ML estimates (not simulated directly).

1. LuTiO3Cl (C2/m): ML-HSE06 hybrid DFT static dielectric constant 21
2. HgBe3O4 (Pna21): ML-r2SCAN meta-GGA static dielectric constant 12
3. La3(TeO6)(YO3) (P63): ML-r2SCAN meta-GGA static dielectric constant 16
4. Cs3K3HgBi2Sb (R-3m): ML-r2SCAN and r2SCAN+rVV10 static dielectric constant 11
5. Ba2TbTaO6 (C2/m): ML-DFT-LDA static dielectric constant 36
6. Gd4Hf3O12 (P-1): ML-DFT (PBEsol) static dielectric constant 19
7. Rb2SrCdI6 (I4/m): ML-r2SCAN and r2SCAN+rVV10 static dielectric constant 8
8. HgO (Pbcm): ML-r2SCAN and r2SCAN+rVV10 static dielectric constant 12
9. Ba3YB9O18 (P63/m): ML-r2SCAN meta-GGA static dielectric constant 7
10. EuBe3O4 (P-62c): ML-r2SCANh static dielectric constant 9
11. GdYO2Te (I4mm): ML-r2SCAN+D4 static dielectric constant 24
12. La4HfTi3O16 (P1): ML-r2SCAN meta-GGA static dielectric constant 21
13. Zn2SeS (Fm-3c): ML-r2SCANh static dielectric constant 14
14. Cs4SeCl2 (Cmmm): ML-r2SCAN and HSE06 static dielectric constant 6.2
15. Lu2Ge2O7 (Fd-3m): ML-r2SCAN meta-GGA static dielectric constant 18
16. Ba4ZrO6 (R-3c): ML-r2SCAN and HSE06 static dielectric constant 26
17. Rb7Ag8GePt7F45 (P4/nmm): ML-r2SCAN and HSE06 static dielectric constant 6.1
18. CsNaMoO4 (F-43m): ML-r2SCAN+U and HSE06 static dielectric constant 5.4
19. LiSCN (P63mc): ML-r2SCAN meta-GGA static dielectric constant 5.0
20. Sr3UAg2GeO9 (I222): ML-r2SCAN meta-GGA static dielectric constant 14
21. Cs4NaDyBrCl11 (P-1): ML-r2SCAN and r2SCAN+rVV10 static dielectric constant 7
22. Gd2Ag2Se3S (Cm): ML-r2SCAN meta-GGA static dielectric constant 18
23. MoMnTeO6 (P-1): ML-r2SCAN+U and HSE06 static dielectric constant 18
24. Mn4Ni6O15 (P1): ML-r2SCAN+U, with HSE06's ε∞ static dielectric constant 12